RbVO₂(HAsO₄) (Pbca) | ML-DFT (r2SCAN) | m_e* 5.7 m_e